At the ML-r2SCAN with HSE06 band edges level, Zn on Ga's site in MgGa2GeN4 (space group I-42m) (remark: further charges may be stable) shows a (0/−) thermodynamic transition level above the valence band edge of 0.73 eV.
According to ML-DD-RSH-CAM, Si on Zr's site in ZrSiO4 (space group I41/a) (remark: further charges may be stable) has a (0/−) thermodynamic transition level above the valence band edge of 5.29 eV.
According to ML-HSE, a Mg atom occupying a Tl lattice site in Ag₂InTlTe₄ (space group I4̄, tetragonal) (remark: further charges may be stable) has a (0/−) thermodynamic transition level above the valence band edge of 0.04 eV.
According to ML-r2SCAN+rVV10 with HSE06 band edges, antisite Ge on the Te sublattice in Cd₂GeTe₃ (space group Cc, monoclinic) (remark: further charges may be stable) has a (0/−) thermodynamic transition level above the valence band edge of 0.45 eV.
According to ML-r2SCAN with HSE06 band edges, a Li atom occupying a Sr lattice site in Sr₃(BO₃)P (space group P6₃/mmc, hexagonal) (remark: further charges may be stable) has a (0/−) thermodynamic transition level above the valence band edge of 0.68 eV.
At the ML-r2SCAN with HSE06 band edges level, a C atom occupying an As lattice site in AgCu₂AsS₄ (space group I4̄2m, tetragonal) (remark: further charges may be stable) shows a (0/−) thermodynamic transition level above the valence band edge of 0.08 eV.
According to ML-r2SCAN with HSE06 band edges, a Mg atom occupying a Si lattice site in BaSi(VO₄)₂ (space group C2/m, monoclinic) (remark: further charges may be stable) has a (0/−) thermodynamic transition level above the valence band edge of 1.04 eV.
At the ML-HSE level, a N atom occupying a Te lattice site in HgCd₂Te₂Se (space group Cmc2₁, orthorhombic) (remark: further charges may be stable) shows a (0/−) thermodynamic transition level above the valence band edge of 0.04 eV.
According to ML-DD-RSH-CAM, a K atom occupying a Ba lattice site in BaGaSnH (space group P3m1, trigonal) (remark: further charges may be stable) has a (0/−) thermodynamic transition level above the valence band edge of 0.00 eV.
According to ML-DD-RSH-CAM, a Mg atom occupying a Eu lattice site in EuTa₂NbO₉ (space group P1̄, triclinic) (remark: further charges may be stable) has a (0/−) thermodynamic transition level above the valence band edge of 2.01 eV.
According to ML-r2SCAN with HSE06 band edges, a Co atom occupying a Li lattice site in Li₂MgBr₄ (space group Cmmm, orthorhombic) (remark: further charges may be stable) has a (0/−) thermodynamic transition level above the valence band edge of 4.98 eV.
At the ML-r2SCAN with HSE06 band edges level, a vacancy on the Si sublattice in GaSiAs (space group Pmn2₁, orthorhombic) (remark: further charges may be stable) shows a (0/−) thermodynamic transition level above the valence band edge of 0.51 eV.
At the ML-DD-RSH-CAM level, a Pd atom occupying a Ca lattice site in brownmillerite Ca₂Al₂O₅ (remark: further charges may be stable) shows a (0/−) thermodynamic transition level above the valence band edge of 4.70 eV.
At the ML-HSE level, Sb on Te's site in BaTe2 (space group I4/mcm) (remark: further charges may be stable) shows a (0/−) thermodynamic transition level above the valence band edge of 0.24 eV.
According to ML-r2SCAN with HSE06 band edges, an Al atom occupying a Si lattice site in SiS₂ (space group P2₁/c, monoclinic) (remark: further charges may be stable) has a (0/−) thermodynamic transition level above the valence band edge of 1.08 eV.
According to ML-HSE, a Be atom occupying a B lattice site in BaB₂Se₄ (space group Cc, monoclinic) (remark: further charges may be stable) has a (0/−) thermodynamic transition level above the valence band edge of 0.48 eV.